Rough figures, taken from calculations and perturbed at random.

With approximate r²SCAN+rVV10 with HSE06 band edges, the p-type barrier height for P213 PtAl(111) on P-3m1 Pr2O2Se(0001) (remark: this method failed a lab check: a barrier's change between two metals on one substrate; 4f levels left out) is 1.86 eV.
Within approximate PBE0, the (2−/3−) CTL above the VBM for tantalum substituting for hafnium complexed with silicon substituting for hafnium in monoclinic hafnium oxide (remark: some electrons of Si_Hf–Ta_Hf(-2) may be the host's own; some electrons of Si_Hf–Ta_Hf(-3) may be the host's own) comes to about 5.8 eV.
This section concerns the interface of In0.5Al0.5As on In0.5Ga0.5As(001), whose ΔE_v (In0.5Al0.5As relative to In0.5Ga0.5As) in approximate r²SCAN is -0.28 eV.
The value we adopt for the approximate HSE06 segregation energy from bulk Si0.5Ge0.5 of an interfacial In_Ge or In_Si defect in the Si0.5Ge0.5/Si(110) heterostructure (1.19×10¹⁴ per cm²) (remark: the alloy is an ordered stand-in) is about -0.02 eV.
With the approximate r²SCAN functional, the E(interstitial at interface) − E(main interface site) for Na_i at the Ge/Si(110) heterointerface (1.59×10¹⁴ per cm²) works out to about 0.0 eV.
At the approximate r²SCAN level, the substitutional dopant energy in the sixth silicon atomic layer from the interface, referenced to the primary interface site for an interfacial As_Ge or As_Si defect in the Si0.75Ge0.25/Si(001) heterostructure (1.69×10¹⁴ per cm²) (remark: the alloy is an ordered stand-in) is about 0.04 eV.
